At the ML-r2SCAN level, a (111)-oriented surface of tetragonal perovskite SRO [I4/mcm, tetragonal] shows a work function Φ of 4.28 eV.
At the ML-r2SCAN level, the (0001) surface of Ca3Fe4Cu6Si4Sn7 [R-3m] shows a work function Φ of 4.54 eV.
According to ML-r²SCAN+rVV10, a (100)-oriented surface of RhTe5 [Cmmm, orthorhombic] has a work function Φ of 4.83 eV.
At the ML-r²SCAN+rVV10 level, monolayer MoSi2N4 on an IrO2(110) electrode shows an unrelaxed work of separation W_sep of 0.51 J m-2.
At the ML-r²SCAN+rVV10 level, Ru(0001) on Mo2C(110) (ζ-Fe2N structure) (remark: this method failed a lab check) shows a reversible work per unit area to separate the interface into two free surfaces of 4.70 J m-2.
According to ML-r2SCAN, a (112)-oriented surface of CrFe2Pd9 [P4/mmm, tetragonal] has a work function Φ of 4.84 eV.
According to ML-r2SCAN, a (11-20)-oriented surface of As2Mg2Zn [P63mc, hexagonal] has a VBM depth below vacuum of 4.53 eV.
According to ML-r2SCAN, Ta3Co [Fm-3m] has a direction-averaged coefficient of linear thermal expansion (CLTE) at 300 K of 6.1 ppm/K.
At the ML-r²SCAN+rVV10 level, a (101)-oriented surface of Pb2SbSe4Tl [P4/mmm, tetragonal] shows a surface formation energy of 0.34 J m-2.
At the ML-r2SCAN level, crystalline CuNb/a-ZrO2, interfacial oxygen 4.5 nm⁻² (remark: a learned potential made the glass) shows an unrelaxed work of separation of 3.53 J m-2.
At the ML-r²SCAN on a learned potential's paths level, Sc migration by the vacancy mechanism in ScZr7 [P-6m2] (path: the easiest) shows an activation energy for migration of 0.92 eV.
According to ML-r²SCAN+rVV10, C2/m NbAs2(20-1) on I4/mmm Sr2ZnN2(110) (remark: this method failed a lab check) has a work per unit area to separate the interface into two free surfaces of 1.22 J m-2.
At the ML-r²SCAN+rVV10 level, amorphous hafnium strontium oxide (Sr/(Hf+Sr) = 0.06) (remark: a learned potential made the glass) shows a density (d) of 9.19 g/cm3.
At the ML-r²SCAN+rVV10 level, the Li2O(111)–Re(0001) interface (remark: this method failed a lab check) shows a reversible work per unit area to separate the interface into two free surfaces of 0.66 J m-2.
According to ML-r2SCAN, a (012)-oriented surface of B4Co3Fe [Pmm2, orthorhombic] has a work function Φ of 4.99 eV.
At the ML-evGW0 level, Al3As2NaTe2 [P-4m2, tetragonal] shows a predicted E_gap of 2.43 eV.
According to ML-r²SCAN, quasi-harmonic to first order, Ga3N8Sc4Ta [Pmm2, orthorhombic] has a direction-averaged linear expansion coefficient αL(300 K) computed with the r2SCAN functional of 6.6 ppm/K.
According to ML-HSE06 with spin–orbit coupling, the interface of AlxGa1−xAs (x = 0.25) with InxAl1−xAs (x = 0.25) on In0.625Al0.375As(001) (remark: this method failed a lab check) has a valence band offset (Al0.25Ga0.75As relative to In0.25Al0.75As) of 0.37 eV.
According to ML-r2SCAN, a (010)-oriented surface of Cu2S3SeSiZn [Pc, monoclinic] has a surface formation energy of 0.38 J m-2.
At the ML-r2SCAN level, a (411)-oriented surface of BiO4Ra2 [I4/mmm, tetragonal] shows a work function Φ of 2.88 eV.
According to ML-r²SCAN+rVV10, Cu5Si2 [C2/m, monoclinic] has a predicted E_gap of 0.00 eV.
At the ML-HSE06 level, amorphous Se42Al30Sc28 oxide (remark: a learned potential made the glass) shows a predicted E_gap (incl. tail states) of 4.73 eV.
According to ML-r²SCAN with HSE06 band edges, a Ba-on-O antisite defect in Ba9Mn7O20 [C2/c, monoclinic] (growth conditions most conducive to defect formation) (remark: further charges may be stable) has a formation energy with the Fermi level at midgap of 4.51 eV.
According to ML-HSE06, a (11-20)-oriented surface of BaCN2 (barium cyanamide) [R-3c, rhombohedral] (from the bulk band edges) has a VBM depth below vacuum of 4.71 eV.